Within ML-r2SCAN with HSE06 band edges, titanium trialuminide on top of silicon (100), with Te segregation (remark: this method failed a lab check) is found to have an electron barrier of 0.27 eV.
NbCr2 on top of c-BN (001) was studied in ML-r2SCAN with HSE06 band edges (remark: this method failed a lab check), where its electron barrier equals 3.23 eV.
TaPt3 on top of silicon (100), with N segregation was studied in ML-r2SCAN with HSE06 band edges (remark: this method failed a lab check), where its electron barrier equals 0.64 eV.
Within ML-r2SCAN with HSE06 band edges, ZrNi2Si2 on top of AlGaSb2 (110) (remark: this method failed a lab check) is found to have an electron barrier of 0.43 eV.
indium triphosphide on top of 3C-SiC (100) was studied in ML-r2SCAN with HSE06 band edges (remark: this method failed a lab check), where its electron barrier equals 0.17 eV.
Within ML-r2SCAN with HSE06 band edges, Ta2Ni on top of gallium phosphide (100) (remark: this method failed a lab check) is found to have an electron barrier of 1.17 eV.
Nb2Se3 on top of gallium arsenide (110) was studied in ML-r2SCAN with HSE06 band edges (remark: this method failed a lab check), where its electron barrier equals 0.77 eV.
TiPt3 on top of silicon (111), with Cl segregation was studied in ML-r2SCAN with HSE06 band edges (remark: this method failed a lab check), where its electron barrier equals 0.59 eV.
Sc3In on Ge(110) was studied in ML-r2SCAN with HSE06 band edges (remark: this method failed a lab check), where its electron barrier equals 0.47 eV.
Within ML-r2SCAN with HSE06 band edges, VNi3 on top of AlGaN2 (000-1) (remark: this method failed a lab check) is found to have an electron barrier of 2.01 eV.
lanthanum dihydride on top of Ga2AsP (001) was studied in ML-r2SCAN with HSE06 band edges (remark: this method failed a lab check), where its electron barrier equals 0.72 eV.
Within ML-r2SCAN with HSE06 band edges, La4Rh3 on GaN(000-1) (remark: this method failed a lab check) is found to have an electron barrier of 1.15 eV.